* monoclinic Pd5B2(11-1)/4H SiC(10-10): ML-r2SCAN+rVV10 (remark: this method failed a lab check) W_sep 3.26 J/m2
* cubic KBr(100)/fergusonite GdNbO4(110), coincidence cell 2: ML-r2SCAN+rVV10 (remark: this method failed a lab check) W_sep 0.58 J/m2
* hexagonal Co(0001)/orthorhombic FeSe2(010), coincidence cell 2: ML-r2SCAN+rVV10 (remark: this method failed a lab check) W_sep 2.13 J/m2
* hexagonal AlN(10-10)/monoclinic SrNb2O6(010): ML-r2SCAN+rVV10 (remark: this method failed a lab check) W_sep 1.91 J/m2
* wolframite InNbO4(010)/cubic RbI(110): ML-r2SCAN+rVV10 (remark: this method failed a lab check) W_sep 0.45 J/m2
* tetragonal PdSe(100)/tetragonal BaTe3(100): ML-r2SCAN+rVV10 (remark: this method failed a lab check) W_sep 0.78 J/m2
* tetragonal PbClF(001)/cubic LaTe(100): ML-r2SCAN+rVV10 (remark: this method failed a lab check) W_sep 0.71 J/m2
* cubic ZnAl2O4(111)/orthorhombic ThS2(001), coincidence cell 2: ML-r2SCAN+rVV10 (remark: this method failed a lab check) W_sep 2.39 J/m2
* orthorhombic Ag2GeS3(100)/orthorhombic SiS2(010), coincidence cell 3: ML-r2SCAN+rVV10 (remark: this method failed a lab check) W_sep 0.19 J/m2
* C15 ScNi2(110)/monoclinic V2O5(001): ML-r2SCAN+rVV10 (remark: this method failed a lab check) W_sep 4.21 J/m2
* perovskite YCrO3(001)/bcc Mo(110): ML-r2SCAN+rVV10 (remark: this method failed a lab check) W_sep 2.97 J/m2
* tetragonal Hf3Ge2(110)/tetragonal ZnP2(001): ML-r2SCAN+rVV10 (remark: this method failed a lab check) W_sep 2.40 J/m2